Machine-learning estimates, not calculations

B4 zinc(II) oxide, Ge(Zn)-Cr(i) complex | ML-HSE06 | complex binding energy (Ge(Zn)•• + Cr(i)• → (Ge(Zn)–Cr(i))•••, > 0 is attractive) -0.88 eV
ordered Hf0.5Zr0.5O2 (space group Pc, no. 7), Ca(Hf)-Fe(Zr) complex, chemically ordered alloy | ML-predicted HSE06 | complex binding energy (neutral defects, > 0 is attractive) 0.7 eV
zinc-blende boron monoarsenide, Be(i)-Mn(i) complex | ML-HSE06 | complex binding energy (Fermi energy at the conduction band edge, > 0 is attractive) 0.56 eV
beta-gallia (space group C2/m, no. 12), C(O)-Ge(Ga) complex | estimated HSE06 | complex binding energy (C(O)′′ + Ge(Ga)• → (C(O)–Ge(Ga))′, > 0 is attractive) 1.61 eV
rock-salt magnesia, complex of Cr at an interstitial site and vanadium at an interstitial site | surrogate HSE06 | complex binding energy (Cr(i)•• + vanadium(i)•• → (Cr(i)–vanadium(i))••••, > 0 is attractive) -1.05 eV
α-Al2O3 (space group R-3c), As on Al's site next to C on Al's site | estimated HSE06 | complex binding energy (neutral defects, > 0 is attractive) 1.73 eV
C-type yttrium(III) oxide, Sn(Y)-Mn(i) complex | ML-estimated HSE06 | complex binding energy (neutral defects, > 0 is attractive) 1.46 eV
2H-molybdenum(IV) sulfide (space group P6_3/mmc, no. 194), N(S)-Si(Mo) complex | ML-estimated HSE06 | complex binding energy (neutral defects, > 0 is attractive) 0.24 eV